Machine-learning estimates, not calculations

Ti5Si3(0001)/K3OI(100) interface; surrogate r²SCAN+rVV10 (remark: this method failed a lab check: work of separation); W_sep: 1.87 J/m2
Pn-3m Cu2O(110) on P4/nmm PbClF(001); surrogate r²SCAN+rVV10; W_sep: 0.65 J/m2
AcH2(111)/Ni2In3(0001) interface; surrogate r²SCAN+rVV10; W_sep: 2.14 J/m2
LiO(0001)/ZnO(0001)B interface; surrogate r²SCAN+rVV10; W_sep: 1.73 J/m2
R-3c GaF3(01-12) on P21/c TaON(100); surrogate r²SCAN+rVV10; W_sep: 1.96 J/m2
Ca(111)/ZrTe5(010) interface; surrogate r²SCAN+rVV10; W_sep: 1.94 J/m2
hexagonal BN(0001)/Rb2TeCl6(111) interface; surrogate r²SCAN+rVV10; W_sep: 0.29 J/m2
Na3OCl(110)/MgF2(100) interface; surrogate r²SCAN+rVV10; W_sep: 0.33 J/m2
Fm-3m AgCl(100) on I-42d MgGeP2(001); surrogate r²SCAN+rVV10; W_sep: 0.97 J/m2
YP(100)/ZnSnAs2(110) interface; surrogate r²SCAN+rVV10 (remark: this method failed a lab check: work of separation); W_sep: 0.89 J/m2
Ir(001) on B-ended VB2(0001) (aluminium diboride structure); surrogate r²SCAN+rVV10 (remark: this method has passed no lab check, and failed one on pairs that react); W_sep: 5.23 J/m2
Fe4N(100)/B6O(0001) interface; surrogate r²SCAN+rVV10 (remark: this method failed a lab check: work of separation); W_sep: 4.03 J/m2
ScAl3(110)/ScVO4(101) interface; surrogate r²SCAN+rVV10 (remark: this method failed a lab check: work of separation); W_sep: 1.68 J/m2
Im-3m W(110) on Fm-3m Pb(111); surrogate r²SCAN+rVV10; W_sep: 2.51 J/m2
LaMg3(110)/Si(100) interface; surrogate r²SCAN+rVV10 (remark: this method failed a lab check: work of separation); W_sep: 2.3 J/m2
Li2AgSb(110)/LiZnP(110) interface; surrogate r²SCAN+rVV10; W_sep: 0.69 J/m2
P63/mmc Hf2S(10-12) on I4/mmm CaO2(001); surrogate r²SCAN+rVV10 (remark: this method failed a lab check: work of separation); W_sep: 7.19 J/m2
NiAl(110) on a MoO3(100) substrate; surrogate r²SCAN+rVV10 (remark: this method failed a lab check: a work of adhesion's change between two substrates); W_sep: 1.33 J/m2
BaWO4(001)/PbBi2S4(001) interface; surrogate r²SCAN+rVV10; W_sep: 0.42 J/m2
W(110) on a SnO2(101) substrate; surrogate r²SCAN+rVV10 (remark: this method failed a lab check: a work of adhesion's change between two substrates); W_sep: 3.81 J/m2
V(110) on a Pd2Si(10−11) substrate; surrogate r²SCAN+rVV10 (remark: this method has passed no lab check, and failed one on pairs that react); W_sep: 3.94 J/m2
LaS(100)/BaAgP(10-10) interface; surrogate r²SCAN+rVV10 (remark: this method failed a lab check: work of separation); W_sep: 0.71 J/m2
Cr3C(010)/FeNi3(111) interface; surrogate r²SCAN+rVV10; W_sep: 5.63 J/m2
YbPd(111)/Na3Sb(0001) interface; surrogate r²SCAN+rVV10 (remark: this method failed a lab check: work of separation); W_sep: 1.4 J/m2
Cmcm BaPd(010) on Fm-3m CsH(110); surrogate r²SCAN+rVV10 (remark: this method failed a lab check: work of separation); W_sep: 0.4 J/m2
LuRh2(110)/RbDyO2(10-14) interface; surrogate r²SCAN+rVV10 (remark: this method failed a lab check: work of separation); W_sep: 1.48 J/m2
CaS(100)/ZnSnAs2(110) interface; surrogate r²SCAN+rVV10; W_sep: 0.55 J/m2
WC(10-10)/Ca2Sn(001) interface; surrogate r²SCAN+rVV10 (remark: this method failed a lab check: work of separation); W_sep: 2.09 J/m2
Cr(110)/Tc(0001) interface; surrogate r²SCAN+rVV10; W_sep: 5.23 J/m2
LaMg2(110)/ZnGa2O4(110) interface; surrogate r²SCAN+rVV10 (remark: this method failed a lab check: work of separation); W_sep: 3.32 J/m2
Y2C3(100)/Cu2ZnSnSe4(001) interface; surrogate r²SCAN+rVV10 (remark: this method failed a lab check: work of separation); W_sep: 2.61 J/m2
β-Co(100)/AgYTe2(001) interface; surrogate r²SCAN+rVV10 (remark: this method failed a lab check: work of separation); W_sep: 1.5 J/m2